Surrogate-model predictions

ML-predicted r²SCAN+rVV10 predicts that Pm-3m AuZn(111) on P63/mmc Ti3Al(10-10) has a work of separation per unit area of 3.42 J/m².

ML-predicted r²SCAN+rVV10 predicts that Imm2 Cu2GeTe3(010) on Pm-3m LaPb3(100) has a work of separation per unit area of 1.15 J/m².